Predictions of a model fitted to DFT for known or invented materials (not simulated directly).

At the ML model of the study of a defect (r2SCAN, against HSE06's band edges, with one trapped carrier's self-interaction removed) level, Mg on Sr's site in Sr2GaTaO6 (I4/m) (remark: further charges may be stable) shows a defect formation enthalpy at mid-gap EF under the growth conditions most favourable to the defect of 1.77 eV.
At the ML-r2SCAN with HSE06 band edges level, a vanadium-on-Al substitution in Al₄BaS₇ (Pmn2₁, #31) (under the most favorable growth conditions for the defect) (remark: further charges may be stable) shows a formation energy with the Fermi level at midgap of 0.71 eV.